# ML estimates for possibly hypothetical materials (not simulated directly)

We ran ML-r2SCAN meta-GGA on CaFeGe₂ [P2₁/m] and found that its elastic constant (C11) is 116 GPa. When Nb₂V₃Mo₆ [C2/m] is calculated with ML-r2SCAN meta-GGA, the elastic constant (C11) is 356 GPa. We ran ML-r2SCAN meta-GGA on Y₂ZrAuCo [P4/mmm] and found that its elastic constant (C11) is 139 GPa. When ZnCdTi(VO₄)₃ [Cc] is calculated with ML-PBEsol+U, the elastic constant (C11) is 116 GPa.